Provenance: each value below was estimated by a machine-learned model emulating the named method, and none was calculated or measured. Some random noise has been added.

The ML-HSE06 number for the binding energy (positive if they attract) (between neutral defects) of the Mg_Hf-Nᵢ complex in m-hafnium dioxide is 1.9 eV.
For the GaS3V cluster in germanium, the overall cluster binding energy (all species neutral, positive when more stable than the fully separated parts) at the ML-HSE06 level of theory is about 6.8 eV.
We report the ML-HSE06 E_b for neutral defects (positive means attraction) for interstitial sodium complexed with a monovacancy in germanium as 1.5 eV.
The ML-HSE06 prediction for the binding energy (positive if they attract) (between neutral defects) of a defect pair of an interstitial C atom and a substitutional Cu impurity at the La site in rhombohedral LaAlO3 (R-3c) is 3.9 eV.
Here the interfacial segregation energy for the Zr_i defect sitting between the Cd film and the Si (100) surface (remark: an idealized interface) is given by ML-r2SCAN as -1.85 eV.
For Be on Si's site next to Ta on Ge's site in zinc-blende SiGe (F-43m, an ordered alloy), the ML-HSE06 pairing energy for neutral pair from neutral constituents (isolated defects minus complex) is 1.19 eV.
The ML-r2SCAN prediction for the bulk-to-interface segregation energy of Se substituting for Si at the plane of contact between Er5Si3 and Si (111) (remark: an idealized interface) is -4.22 eV.
Estimated complex binding energy (neutral defects, positive if bound) for the Znᵢ-Ca_Ge complex in zincblende SiGe (chemically ordered alloy) (ML-HSE06): 2.4 eV.
When the W (110)-on-MgO (001) interface carrying 0.92 ML of Mg (remark: this method failed a lab check: a work of adhesion's change between two substrates) is treated with ML-r2SCAN+rVV10, the relaxed film-substrate work of separation is 0.7 J m-2.
Here the separation energy per unit area (after relaxation, impurity kept on the side that minimizes the energy) for a layer of TiN (001) on a substrate of Ti-ended Ti3SiC2 (0001) with an amount of C equivalent to 0.09 ML sandwiched between them (remark: this method has passed no lab check, and failed one on pairs that react) is given by ML-r2SCAN+rVV10 as 2.67 J m-2.
With exchange and correlation described by ML-r2SCAN, the film-substrate work of separation (including relaxation, with the impurity remaining on the surface where it is more stable) for a layer of Mo (110) on a substrate of Pd-ended PdCoO2 (0001) with 1.3e15 Cl atoms per square centimetre sandwiched between them (remark: not checked against measurements) is about 1.8 J m-2.
Within the ML-r2SCAN approximation, the interface segregation energy for an interstitial Pt atom located at the Si (100)/a-Mg0.8Al0.2O1.1 boundary (remark: an idealized interface; a learned potential made the glass) takes the value -0.35 eV.
Next is interstitial Zn paired with interstitial Au in bromellite (BeO), where ML-HSE06 puts the binding energy for neutral defects (energy cost of separating the pair) at about 3.0 eV.
Entry for substitutional scandium on the aluminum site neighboring substitutional selenium on the oxygen site in θ-Al2O3 (C2/m): ML-HSE06 complex binding energy (neutral defects, energy cost of separating the pair) = 0.1 eV.
Within ML-r2SCAN, the film-substrate work of separation (including relaxation, with the impurity remaining on the surface where it is more stable) for CoSi (110) coated with Sn (100), with B at a coverage of 0.62 ML at the boundary (remark: not checked against measurements) comes to about 0.74 J m-2.
Property: binding energy of the complex (neutral defects, energy released on pairing); system: a nearest-neighbor Sb_Ge–Co_Ge pair in diamond-cubic germanium (Fd-3m); ML-HSE06 value: 1.3 eV.
Note on the cobalt-tin pair (Co$_{\mathrm{Zr}}$–Sn$_{\mathrm{Zr}}$) in monoclinic ZrO$_2$: pair binding energy for neutral defects (positive means attraction) with ML-HSE06 is 0.2 eV.
Turning to the S_i–Fe_i pair in rocksalt MgO, the ML-HSE06 association energy (neutral defects, positive means attraction) amounts to about 5.39 eV.
